Learned estimates of DFT results for possibly hypothetical materials:

Os(0001) on YF3(001) (β-YF3 structure) by ML-r2SCAN+rVV10 with HSE06 band edges -> electron barrier 4.5 eV
Pt<sub>3</sub>Sn(111) on top of orthorhombic perovskite-structured LaInO<sub>3</sub>(001) by ML-r2SCAN+rVV10 with HSE06 band edges -> electron barrier 2.1 eV
CoAl(110) on top of wolframite-structured ZnWO<sub>4</sub>(010) by ML-r2SCAN+rVV10 with HSE06 band edges -> electron barrier 0.5 eV
Re(0001) on top of rock salt-structured NaCl(110) by ML-r2SCAN+rVV10 with HSE06 band edges -> electron barrier 2.5 eV
W(110) on top of orthorhombic perovskite-structured LaInO<sub>3</sub>(100) by ML-r2SCAN+rVV10 with HSE06 band edges -> electron barrier 0.8 eV
Ag(111) on top of Ti-terminated orthorhombic perovskite-structured CaTiO<sub>3</sub>(010) by ML-r2SCAN+rVV10 with HSE06 band edges -> electron barrier 0.4 eV
CuPd(110) on top of matlockite-structured LaOCl(001) by ML-r2SCAN+rVV10 with HSE06 band edges -> electron barrier 2.0 eV
Sb(0001) on top of fluorite-structured CaF<sub>2</sub>(111) by ML-r2SCAN+rVV10 with HSE06 band edges -> electron barrier 4.3 eV
Cu(001) on SrO(001) (rock salt structure) by ML-r2SCAN+rVV10 with HSE06 band edges -> electron barrier 2.2 eV
Au(001) on CaF2(110) (fluorite structure) by ML-r2SCAN+rVV10 with HSE06 band edges -> electron barrier 5.3 eV
Fe(110) on top of SiC(110) (zinc blende type) by ML-r2SCAN+rVV10 with HSE06 band edges -> electron barrier 0.5 eV
CoAl(110) on top of scheelite-structured HfGeO<sub>4</sub>(001) by ML-r2SCAN+rVV10 with HSE06 band edges -> electron barrier 1.9 eV